Within ML-r²SCAN, Ba2GaO3 (space group P-31m) is found to have a predicted band gap of 2.01 eV.